These calculated values have been blurred a little, so none is exact.

[approximate r2SCAN meta-GGA] The complex binding energy (energy cost of separating the pair) for O_N¹⁺ + V_Al⁰ → (O_N-V_Al)¹⁺ for the complex formed by an aluminum vacancy and an oxygen substitutional on nitrogen in wurtzite aluminium nitride (remark: v_Al can rearrange into a lower defect) is 1.43 eV.
Evaluating the E_v(ZrSeS) - E_v(MoSi2N4) for the 2D heterostructure MoSi2N4/ZrSeS (remark: this method failed a lab check: barrier for holes) with approximate r2SCAN+rVV10 with HSE06 band edges gives about -0.33 eV.
For the 2D heterostructure CF/MgAl2Se4 (remark: this method failed a lab check: barrier for holes), the E_v(MgAl2Se4) - E_v(CF) expected from approximate r2SCAN+rVV10 with HSE06 band edges is about 4.0 eV.
For the E_CBM - E(1-/2-) of the complex formed by a magnesium substitutional on hafnium and a magnesium substitutional on hafnium in monoclinic hafnium(IV) oxide (remark: the host may rearrange around Mg_Hf–Mg_Hf(-1)), approximate HSE06 hybrid DFT yields about 3.67 eV.
[approximate r2SCAN meta-GGA] The lowest total energy found for defects 4.24 Å apart minus that of the nearest pair in the -3 charge state for the complex formed by a gallium substitutional on hafnium and a carbon substitutional on oxygen in monoclinic HfZrO4 (hafnium zirconate) (Pc, ordered alloy structure) is about 0.51 eV.
The approximate r2SCAN+rVV10 with HSE06 band edges prediction for the E_c(ZrO2) - E_c(BaNiF6) of P42/nmc ZrO2(001) on R-3m BaNiF6(10-10) is 3.93 eV.
Property: complex binding energy (energy cost of separating the pair) for E_F at the VBM; system: the complex formed by an interstitial hydrogen atom and an aluminum vacancy in sapphire (aluminum(III) oxide) (remark: the host may rearrange around v_Al–H_i(+2); v_Al(+3) can rearrange into a lower defect; the host may rearrange around v_Al(+3); v_Al can rearrange into a lower defect); approximate HSE06 hybrid DFT value: 0.87 eV.
